Machine-learning estimates, not calculations

## 4H-silicon carbide (P63mc), chlorine–chlorine complex (Cl_C–Cl_C)
surrogate HSE results
remark: shallow levels aren't counted
(-/2-) defect level above the top of the valence band: 3.11 eV